Calculated results with some random noise added

Crystal; Case; Functional; Transition level above valence band (+1/0) [eV]
w-AlN; nearest-neighbor Y_Al–B_Al pair; approximate DFT-HSE06; 1.07